Estimated by a model fitted to DFT

crystal & functional & remark & W$_{sep}$ [J/m²] \\
\hline
hexagonal vanadium aluminum carbide (0001)/rhombohedral HgIn(11$\bar{2}$0) interface & ML-estimated r2SCAN+rVV10 & - & 2.8 \\
hexagonal tantalum diboride (0001)/orthorhombic iron diarsenide (001) interface & ML-estimated r2SCAN+rVV10 & this method failed a lab check: work of separation & 4.3 \\
tetragonal V$_3$B$_2$(100)/monoclinic molybdenum dioxide (100) interface & ML-estimated r2SCAN+rVV10 & - & 2.7 \\
hexagonal zinc(0001)/hexagonal ruthenium(0001) interface & ML-estimated r2SCAN+rVV10 & - & 4 \\
monoclinic Ni$_3$Sn$_4$(20$\bar{1}$)/hexagonal Ti$_2$AlC(0001) interface & ML-estimated r2SCAN+rVV10 & - & 3.7 \\
cubic PrMg$_2$(110)/rhombohedral RbSmO$_2$(0001) interface & ML-estimated r2SCAN+rVV10 & this method failed a lab check: work of separation & 0.3 \\
cubic LaRu$_2$(110)/cubic titanium carbide (100) interface & ML-estimated r2SCAN+rVV10 & - & 3.1 \\
Fm-3m Cs2SnCl6(110) on F-43m ZrCoBi(110) & ML-estimated r2SCAN+rVV10 & - & 1.4 \\
orthorhombic BaSiN$_2$(010)/cubic copper(I) chloride (110) interface & ML-estimated r2SCAN+rVV10 & - & 0.6 \\
Fm-3m Cu(100) on I4/mcm W5Si3(100) & ML-estimated r2SCAN+rVV10 & - & 2.9 \\
cubic TiRu(110)/orthorhombic FeAl$_3$Si$_2$(110) interface & ML-estimated r2SCAN+rVV10 & - & 3.8 \\
R-3m MoB2(10-14) on P21/m HfTe3(001) & ML-estimated r2SCAN+rVV10 & - & 1.3 \\